Approximate values: calculated results with some random noise added.

As for a Σ5(310) grain boundary in tungsten with chlorine segregated to interstitial site 1, the ΔE$_{seg}$ per defect with approximate r²SCAN comes out at -3.81 eV.
For reference, the approximate r²SCAN ΔE$_{seg}$ per defect for a Σ17(410) grain boundary in Cu with S in hole 1 and O for its roomy atom is -0.49 eV.
The table lists the approximate LDA (VASP, on a learned potential's structure) ΔE$_{seg}$ per defect for the Ru(20$\bar{2}$1) GB with S_i at site 1 as about -1.00 eV.
Based on approximate r²SCAN, the ΔE$_{seg}$ per defect for the O-doped Cu Σ11(113) GB (tight substitutional site, 2× cell) is estimated at about -0.1 eV.
System: the H-decorated Σ11(113) boundary in Rh (interstitial position 1); functional: approximate HSE06 (VASP, on a learned potential's structure, coarse mesh); ΔE$_{seg}$ per defect: about 0.0 eV.
For the Ru(10$\bar{1}$1) GB with C_i at site 1, the ΔE$_{seg}$ per defect expected from approximate LDA (Quantum ESPRESSO, on a learned potential's structure, mesh ang: 32) is about -0.49 eV.
The value we adopt for the approximate r2SCAN (Ansatz, on a learned potential's structure, grain ang: 18, mesh ang: 48, relaxed ang: 12) ΔE$_{seg}$ per defect of the W Σ3(112) grain boundary with Si substituted at the loose site is -0.60 eV.
Based on approximate r2SCAN (Ansatz, on a learned potential's structure, coarse mesh), the ΔE$_{seg}$ per defect for a Σ3(112) grain boundary in Rh with S in hole 1 and Cl in hole 3 is estimated at about -0.76 eV.
When a (10-14) grain boundary in Ru, second form, with its tight atom taken out is treated with approximate r2SCAN (VASP, on a learned potential's structure, cutoff ev: 450, mesh ang: 45, semicore: True), the ΔE$_{seg}$ per defect is -2.6 eV.
The ΔE$_{seg}$ per defect for a Σ3(111) grain boundary in Mo with O in hole 1 and S in hole 3 and its roomy atom taken out and S for its tight atom, according to approximate r²SCAN, is -2.0 eV.
With approximate r²SCAN, the ΔE$_{seg}$ per defect for the C-decorated Σ11(113) boundary in Ir (interstitial position 1) is about -0.20 eV.
